Estimates, from a fitted model

# ML-estimated elastic constant C11 [GPa]; ML-estimated nanoindentation hardness [GPa]; ML-estimated melting point [K]; ML-estimated volume modulus [gigapascals]
Ni54Sn23Al23 197, 5.1, 1435, 141
Ti5C 234, 5.7, 1901, 138
PbMg$_{0.9}$Nb$_{0.1}$O$_3$ 227, 6.2, 1509, 137
CeCr$_2$P$_2$C 259, 7.8, 1718, 130
Rh$_{0.23}$Al$_{0.77}$ (space group Fm$\bar{3}$m) 240, 7.2, 1554, 131
V$_{0.9}$Cr$_{0.1}$ 258, 3.54, 1955, 168
LuCo$_2$B$_2$C 319, 11.5, 1926, 211
Yb$_3$Ge$_5$ 125, 3.47, 1331, 71